Values estimated by a neural network for possibly hypothetical materials (not first-principles results)

tetragonal LiYSc2S4 in No. 139 | ML-r2SCAN+rVV10 | formation energy: -2.15 eV per atom
orthorhombic Al5Hg3Te5Au2 in No. 24 | ML-r2SCAN+rVV10 | formation energy: -0.26 eV per atom
rhombohedral TaMoSe2Te2 in No. 166 | ML-r2SCAN+D4 | formation energy: -0.59 eV per atom
orthorhombic Hf6CoZn5 in No. 71 | ML-DFT (r2SCAN) | formation energy: -0.25 eV per atom